These calculated values have been blurred a little, so none is exact.

System: vacancy-assisted diffusion of substitutional vanadium on Mo sites in bcc Mo (No. 229); functional: approximate r2SCAN meta-GGA; solute–vacancy binding energy Eb (Eb > 0 for attraction): about -0.06 eV.
Density functional theory with approximate HSE06 hybrid DFT puts the binding energy Eb (energy cost of separating the pair) for neutral defects for the (S_N + Y_Al) complex in wurtzite AlN at -0.07 eV.
Question: For Ru in Ag at 450 K, what is the grain-boundary segregation free energy ΔG_seg in approximate r2SCAN meta-GGA? Answer: about -0.10 eV.
For Brᵢ migration in rutile TiO₂ (No. 136, q=-1) (remark: In r2SCAN another form that isn't compact lies up to 0.2 eV below the one that the barrier counts from; The lowest form's or the saddle's largest moves, in the smaller cell and then in HSE06, add up to over 0.8 Å, so HSE06's value is less sure), the migration barrier for 3D percolation at the approximate r2SCAN meta-GGA level of theory is about 1.3 eV.
For the metastable E_CBM - E(−/2−) for the (Si_Sb + V_Sb) complex in zinc-blende GaSb (No. 216) (remark: Si_Sb–v_Sb(-2) can rearrange into a lower defect; the host may rearrange around Si_Sb–v_Sb(-2); Si_Sb–v_Sb can rearrange into a lower defect), the approximate HSE06 hybrid DFT value is about 0.70 eV.
As for vacancy-assisted diffusion of substitutional Ta on Ag sites in fcc Ag (No. 225) (remark: The lowest form has the vacancy as far from the guest as the definition allows, so they may repel, and be kept together only by the definition), the solute–vacancy binding energy Eb (Eb > 0 for attraction) with approximate r2SCAN meta-GGA comes out at about 0.02 eV.
At the approximate r2SCAN (VASP, relaxed) level, the ΦBn shift for substitutional As on Si site 1 (1 Ge and 3 Si neighbors) in layer 2 of the a-Ti₀.₅₀(Si,Ge)0.50/Si₀.₅Ge₀.₅ interface (sample 1) is -0.3 eV.
For the t-ZrO₂ (001)/TaON (100) heterojunction, the valence band offset (ZrO₂ relative to TaON) at the approximate r2SCAN+rVV10 with HSE06 band edges level of theory is about -1.10 eV.
The binding energy Eb (energy cost of separating the pair) for neutral defects that approximate HSE06 hybrid DFT assigns to the (Te_As + V_Ga) complex in zinc-blende GaAs (No. 216) (remark: v_Ga can rearrange into a lower defect) is about 2.1 eV.
Density functional theory with approximate r2SCAN+rVV10 with HSE06 band edges puts the conduction band offset (CaB₂O₄ relative to SrBi₂O₄) for the CaB₂O₄ (001)/SrBi₂O₄ (100) heterojunction at 3.1 eV.
Approximate HSE06+SOC impurity segregation energy from the bulk for a-Pt₀.₅₀Si₀.₅₀/Si interface model 1 with Sb_Si in plane 5 (site 1, 4 Si in the first shell): -0.69 eV.
Applied to Na as an interstitial at the interface of GaP on Si(001) (1.69×10¹⁴ per cm²), approximate HSE06 hybrid DFT gives the interfacial segregation energy (Si bulk reference) as 0.03 eV.
According to approximate HSE06 hybrid DFT, the binding energy Eb (energy cost of separating the pair) for (V_O-V_O)²⁻ formed from V_O⁻ + V_O⁻ for the (V_O + V_O) complex in monoclinic HfO₂ equals about 0.52 eV.
